Estimated by a model fitted to DFT

## monoclinic ZrO2, Nb on the Zr site beside Ba in place of one Zr atom
ML-estimated HSE06 results
fixed-charge binding energy (q = +1): 0.32 eV

## AlN in P63mc, interstitial Mo diffusion, wurtzite, charge 0
surrogate r2SCAN results
migration barrier: 2.3 eV

## C in Fd-3m, Ca migration by the vacancy mechanism, diamond-cubic, on C's site, paired with a vacancy of C, charge 0
surrogate r2SCAN results
migration barrier: 9.2 eV

## ferroelectric orthorhombic HfO2, nearest-neighbour pair of a single C atom replacing Hf and a single Si atom replacing Hf
estimated HSE06 results
remark: shallow levels aren't counted
transition level above valence band (+4/+3): 0.34 eV

## diamond cubic Si in Fd-3m, #227, complex of a Be interstitial and a vanadium interstitial
ML-HSE06 results
remark: shallow levels aren't counted
transition level above valence band (+2/+1): 0.09 eV

## wurtzite GaN in P63mc, Cu_Ga-Mn_i complex
ML-HSE06 results
remark: shallow levels aren't counted
ε(+2/+1) − E_V: 0.16 eV

## wurtzite ZnO, nearest-neighbor pair of an extra, interstitial F atom and an As atom occupying an O site
surrogate HSE06 results
binding energy with the Fermi level at the conduction band's bottom: -0.26 eV

## θ-Al2O3, Ba_Al-C_O pair
surrogate HSE06 results
remark: shallow levels aren't counted
thermodynamic +1/0 level above the valence band: 3.53 eV

## SiC in P63mc, W in interstitial configuration, q = +1, 4H
ML-estimated r2SCAN results
migration barrier: 2.04 eV

## SiO2, diffusing F interstitials, q = +1, α-quartz
surrogate HSE06 results
migration enthalpy: 1.91 eV

## beta-Ga2O3 in C2/m, Nb atom occupying a Ga site paired with a vacancy on the O site
ML-HSE06 results
remark: shallow levels aren't counted
position of the +2/+1 level above the VBM: 2.63 eV

## bixbyite In2O3, one Al atom in place of a host In atom in the first coordination shell of one Mn atom in an interstitial position
estimated HSE06 results
remark: shallow levels aren't counted
transition level above valence band (+2/+1): 2.04 eV

## bulk 2H-MoS2, nearest-neighbor pair of a W_Mo substitution and aluminum on the molybdenum site
ML-HSE06 results
binding energy (positive if they attract) (Al_Mo(-3) + W_Mo(0) → Al_Mo–W_Mo(-3)): -0.17 eV

## zinc-blende InP, Be_In-Cr_i complex
estimated HSE06 results
remark: shallow levels aren't counted
+1/0 charge-state transition energy above the VBM: 0.8 eV

## β-Si3N4, 1NN complex of a single Ca atom replacing Si with a vacancy left by a missing Si atom
ML-predicted HSE06 results
binding energy (positive if they attract) (Ca_Si(-1) + v_Si(-2) → Ca_Si–v_Si(-3)): 0.96 eV

## rutile GeO2, Fe_i defect directly beside Si at a site normally held by Ge
estimated HSE06 results
charge-conserving binding energy for Si_Ge(0) + Fe_i(+1) → Si_Ge–Fe_i(+1): 0.15 eV

## SnO2 in P42/mnm, bromine migration by the interstitial mechanism, rutile, charge -1
ML-predicted r2SCAN results
migration barrier: 0.32 eV